ML-r2SCAN with HSE06 band edges gives hydrogen in an interstitial position in magnesium cyanamide in P6$_{3}$/mmc (Δμ at the growth limit of lowest defect ΔH$_{f}$) (remark: further charges may be stable) a defect formation energy at mid-gap of 2.52 eV. ML-r2SCAN with HSE06 band edges gives In on Sn's site in Sn2O(SO4) in P-421c (in the growth that favours it most) (remark: further charges may be stable) a defect formation energy at mid-gap of 0.94 eV. an ML model of the study of a defect (r2SCAN+rVV10, against HSE06's band edges) gives hydrogen in an interstitial position in Mg$_{3}$GeO$_{5}$ in C2/m (remark: further charges may be stable) a defect formation energy at mid-gap under the most favorable growth conditions of 0.60 eV. ML-r2SCAN with HSE06 band edges predicts that O on P's site in BaP2 in R3m (in the growth that favours it most) (remark: further charges may be stable) has a defect formation energy at mid-gap of 1.88 eV.